Compound  Functional  Remark  Predicted Eg (Tauc) [eV]
amorphous Zn42Ga34W14Sn10 oxide  ML-r2SCAN with HSE06's shift  a learned potential made the glass; this method failed a lab check  3.59
a-B0.81Al0.19O1.5  ML-r2SCAN with HSE06's shift  a learned potential made the glass; this method failed a lab check  7.52
amorphous Sn58Ba34In8 oxide  ML-r2SCAN with HSE06's shift  a learned potential made the glass; this method failed a lab check  2.86
amorphous B73Ca24Mg3 oxynitride with 44% N  ML-r2SCAN with HSE06's shift  a learned potential made the glass; this method failed a lab check  4.98
a-In67Se33  ML-r2SCAN with HSE06's shift  a learned potential made the glass; this method failed a lab check  0.50
a-HfO2-SrO-Al2O3 (27.9 mol% SrO and 11.7 mol% Al2O3, balance HfO2)  ML-r2SCAN with HSE06's shift  a learned potential made the glass; this method failed a lab check  5.59
a-Bi47Se34Ge17Sb2  ML-r2SCAN with HSE06's shift  a learned potential made the glass; this method failed a lab check  0.71
a-Hf0.51La0.31Ba0.11Si0.07O0.58N0.77  ML-r2SCAN with HSE06's shift  a learned potential made the glass; this method failed a lab check  3.07
a-Al2O3-B2O3-MgO (24.6 mol% MgO and 14 mol% B2O3, balance Al2O3)  ML-r2SCAN with HSE06's shift  a learned potential made the glass; this method failed a lab check  5.64
a-Ti52Te35Sn13  ML-r2SCAN with HSE06's shift  a learned potential made the glass; this method failed a lab check  1.87
amorphous Al50Zr36Hf10Y4 oxynitride with 33% N  ML-r2SCAN with HSE06's shift  a learned potential made the glass; this method failed a lab check  3.76
a-Se53Ge34Ta7Ba6  ML-r2SCAN with HSE06's shift  a learned potential made the glass; this method failed a lab check  1.40